According to ML-r2SCAN, Zr3Ga2/AlN(000-1) has a specific interfacial energy of 1.80 J/m2.

At the ML-r2SCAN level, Au2Ga/AlN(10-10) shows a specific interfacial energy of 1.38 J/m2.

At the ML-r2SCAN level, TiAl/Si(111), with segregated Pt shows a specific interfacial energy of -0.24 J/m2.

According to ML-r2SCAN, PdSb2 on Ga2AsSb(110) has a specific interfacial energy of 0.71 J/m2.

According to ML-r2SCAN, ReO3/c-BN(001) has a specific interfacial energy of -2.43 J/m2.

At the ML-r2SCAN level, Fe3N/AlN(000-1) shows a specific interfacial energy of 2.83 J/m2.

According to ML-r2SCAN, ZrIr3/GaN(10-10) has a specific interfacial energy of 1.60 J/m2.

According to ML-r2SCAN, NiAs/CdSe(000-1) has a specific interfacial energy of 0.84 J/m2.

At the ML-r2SCAN level, TiB/InGaP2(110) shows a specific interfacial energy of 0.83 J/m2.

At the ML-r2SCAN level, PdCu3/F-terminated diamond(110) shows a specific interfacial energy of -3.37 J/m2.

At the ML-r2SCAN level, ZrH on AlGaN2(0001) shows a specific interfacial energy of -0.88 J/m2.

According to ML-r2SCAN, ZrGe/GaN(0001) has a specific interfacial energy of 0.85 J/m2.

According to ML-r2SCAN, Pt3In/Si(111) has a specific interfacial energy of -1.21 J/m2.

According to ML-r2SCAN, Ti3SiC2 on c-BN(110) has a specific interfacial energy of 1.03 J/m2.

According to ML-r2SCAN, Zr3Ga2 on AlGaSb2(001) has a specific interfacial energy of 0.28 J/m2.

At the ML-r2SCAN level, ScPt3/Ge(110) shows a specific interfacial energy of 0.28 J/m2.

According to ML-r2SCAN, ScPd2Ga/InAlAs2(001) has a specific interfacial energy of 0.41 J/m2.

According to ML-r2SCAN, Mo3Si on GaAs(001) has a specific interfacial energy of 1.56 J/m2.

According to ML-r2SCAN, ScAu on ZnS(110) has a specific interfacial energy of -0.79 J/m2.

According to ML-r2SCAN, YB2/GaN(10-10) has a specific interfacial energy of 1.00 J/m2.

At the ML-r2SCAN level, RhSn2/β-Ga2O3(-201) shows a specific interfacial energy of 1.19 J/m2.

At the ML-r2SCAN level, NbH2 on Ge(111) shows a specific interfacial energy of 0.97 J/m2.

At the ML-r2SCAN level, Au on Ga2AsP(001) shows a specific interfacial energy of 0.57 J/m2.

At the ML-r2SCAN level, ScGa/Si(100) shows a specific interfacial energy of 0.14 J/m2.